formula & symmetry & system & theory & remark & result \\
\hline
ScPt$_{3}$ deposited on AlN(10-10) & - & - & ML-r²SCAN & - & interface energy E$_{int}$ 1.9 J/m² \\
Al$_{3}$ZnP$_{3}$S & #31 & (001) slab & ML-r²SCAN & - & γ$_{surf}$ 0.7 J/m² \\
(HfO$_{2}$)$_{0.571}$(B$_{2}$O$_{3}$)$_{0.221}$(Y$_{2}$O$_{3}$)$_{0.207}$ glass & - & - & ML-r2SCAN+rVV10 & a learned potential made the glass & E 114 GPa \\
Ti$_{2}$BiKO$_{6}$ & #28 & oxygen self-interstitial ($\mathrm{O_{i}}$) & ML-r2SCAN with HSE06 band edges & further charges may be stable & charge-state transition level (+1/0) referenced to the VBM 1.0 eV \\